crystal & functional & remark & Young's modulus [GPa] \\
\hline
a-Ge27As20Te31Se22 (at.%) & ML-r2SCAN+rVV10 & a learned potential made the glass & 21.6 \\
a-(TiO2)0.582(Bi2O3)0.262(Al2O3)0.156 & ML-r2SCAN+rVV10 & a learned potential made the glass & 86 \\
amorphous Fe61Ta25B14 & ML-r2SCAN & a learned potential made the glass; the modulus is about 15% above a fully relaxed glass's & 165 \\
a-Ga14Si86 (at.%) & ML-r2SCAN+rVV10 & a learned potential made the glass & 99 \\
a-Al0.55Zr0.17Si0.15Y0.13O0.88N0.52 & ML-r2SCAN+rVV10 & a learned potential made the glass & 152 \\
a-(Ga2O3)0.19(WO3)0.321(HfO2)0.262(ZnO)0.226 & ML-r2SCAN+rVV10 & a learned potential made the glass & 73 \\
a-(ZrO2)0.582(SiO2)0.36(Nb2O5)0.058 & ML-r2SCAN+rVV10 & a learned potential made the glass & 99 \\
a-B0.79Si0.21O0.74N0.58 & ML-r2SCAN+rVV10 & a learned potential made the glass & 79 \\